Surrogate-model predictions

| crystal | space group | system | method | remark | result |
|---|---|---|---|---|---|
| 4H-SiC | - | complex formed by an O-for-C substitution and a S-for-Si substitution | ML-HSE06 hybrid DFT | shallow levels aren't counted | E_c − ε(+1/0) 0.76 eV |
| zinc-blende GaAs | #216 | complex formed by a Sr-for-Ga substitution and an As vacancy | ML-estimated HSE06 hybrid DFT | shallow levels aren't counted | E_c − ε(+2/0) 1.06 eV |